tetragonal V3Y6Ba9S2O25 (I4/mcm), (213) surface, from the bulk band edges; ML-DFT-r2SCAN; ionisation energy: 3.41 eV
glassy Te0.5Ta0.5O2.25; ML-DFT-r2SCAN (remark: a learned potential made the glass); static relative permittivity: 21.2